Within ML-r2SCAN meta-GGA, Sr3GeN3H [C2/c] is found to have an effective mass of a hole (m*_h) of 3.5 m_e.
Within ML-r²SCAN+rVV10, ZrNCl monolayer on a VTe2 electrode is found to have an ideal work of separation (unrelaxed) of 0.24 J m⁻².